Predictions of a model fitted to DFT for possibly hypothetical materials.

Compound & Method & Valence offset (film less substrate) [eV] \\
\hline
zircon-type TaBO₄(100)/pyrite-type PtAs₂(100) interface & ML-r2SCAN+rVV10 with HSE06 band edges & -3.3 \\
hexagonal InGaO₃(0001)/tetragonal CuGaSe₂(103) interface & ML-r2SCAN+rVV10 with HSE06 band edges & -2.9 \\
monoclinic Sr₂B₂O₅(001)/cubic PbS(110) interface & ML-r2SCAN+rVV10 with HSE06 band edges & -2.9 \\
cubic ThO₂(110)/monoclinic HfZrO₄(10-2) [ferroelectric hafnia (210)] interface & ML-r2SCAN+rVV10 with HSE06 band edges & -0.1 \\
hexagonal WS₂(0001)/tetragonal Sr₄As₂O(001) interface, lattice match 2 & ML-r2SCAN+rVV10 with HSE06 band edges & -0.8 \\
cubic CaTe(100)/cubic SrF₂(110) interface & ML-r2SCAN+rVV10 with HSE06 band edges & 6.1 \\
P-4m2 Ga2AsP(100) [zincblende (110)] on Ia-3 Y2O3(110) & ML-r2SCAN+rVV10 with HSE06 band edges & 3.2 \\
tetragonal AlInAs₂(100) [zincblende (110)]/cubic CaSe(100) interface, lattice match 2 & ML-r2SCAN+rVV10 with HSE06 band edges & 0.8 \\
rhombohedral MgTiO₃(01-12)/orthorhombic Ca₂SnO₄(010) interface & ML-r2SCAN+rVV10 with HSE06 band edges & -0.2 \\
I-42m Cu2ZnGeSe4(001) on Pbcn MgTe2O5(001) & ML-r2SCAN+rVV10 with HSE06 band edges & 0.9 \\
hexagonal TlInS₂(10-12)/hexagonal AlN(0001)B interface, lattice match 2 & ML-r2SCAN+rVV10 with HSE06 band edges & 1.8 \\
Fm-3m BaO(100) on Cmc21 Sr2Nb2O7(010), fit 2 & ML-r2SCAN+rVV10 with HSE06 band edges & 2.4 \\
cubic antiperovskite K₃OI(100)/cubic GaSb(100) interface & ML-r2SCAN+rVV10 with HSE06 band edges & -1.7 \\
F-43m ScNiSb(110) on Fd-3m Si(111), fit 2 & ML-r2SCAN+rVV10 with HSE06 band edges & 0.5 \\
P63mc GaN(11-20) on F-43m CdS(110) & ML-r2SCAN+rVV10 with HSE06 band edges & -0.1 \\
P4/nmm BaHCl(001) on Fm-3m GeTe(110) & ML-r2SCAN+rVV10 with HSE06 band edges & -1.9 \\
orthorhombic Ba₂ZnSb₂(010)/cubic SrO(100) interface & ML-r2SCAN+rVV10 with HSE06 band edges & 2.8 \\
Pnma LaInO3(100) on P63mc ZnO(11-20) & ML-r2SCAN+rVV10 with HSE06 band edges & -0.3 \\
P-1 Fe3Al2Si3(001) on Pnna BiNbO4(010) & ML-r2SCAN+rVV10 with HSE06 band edges & 2.8 \\
cubic CaF₂(111)/tetragonal AlInP₂(100) [zincblende (110)] interface & ML-r2SCAN+rVV10 with HSE06 band edges & -5.5 \\
Fm-3m MgO(100) on P4/ncc Sr3SiO5(100) & ML-r2SCAN+rVV10 with HSE06 band edges & -1.0 \\
orthorhombic BaBr₂(100)/chalcopyrite CuAlTe₂(001) interface & ML-r2SCAN+rVV10 with HSE06 band edges & -2.0 \\
trigonal SnSe₂(0001)/rhombohedral MgTiO₃(0001) interface & ML-r2SCAN+rVV10 with HSE06 band edges & 0.2 \\
monoclinic Bi₂O₃(010)/hexagonal InN(11-20) interface & ML-r2SCAN+rVV10 with HSE06 band edges & -0.2 \\